# Predictions of a model fitted to DFT

compound  symmetry  functional  remark  result
Pd3Ga2Bi intermetallic  Cmcm, #63  ML-DFT-r2SCAN  -  ΔHf -0.47 eV atom⁻¹
In0.625Ga0.375As0.9375Sb0.0625/InP interface on InP(001)  -  ML-HSE06+SOC  this method failed a lab check  CBO (InP relative to In0.625Ga0.375As0.9375Sb0.0625) 0.39 eV
amorphous Y51Al49 oxynitride with 42% N  -  ML-r2SCAN+rVV10  a learned potential made the glass  modulus of elasticity 130 GPa
Zr4Ir2Ag  R-3m  ML-DFT-r2SCAN  -  plasma energy 3.66 eV
yttrium gallium selenide (YGaSe2)  P21/m, #11  ML-DD-RSH-CAM with spin-orbit coupling  -  predicted VBM–CBM gap 1.26 eV
In15Cd8RhGe8As32(1-10) surface  P1, #1  ML-r2SCAN+rVV10  -  surface energy per unit area 0.75 J/m²
NbAlSrBaO6  F-43m, #216  ML-DFT-r2SCAN  -  K0 180 GPa
Li2Si3Tc3Au2  P6322, #182  ML-DFT-r2SCAN  -  ΔHf -0.37 eV atom⁻¹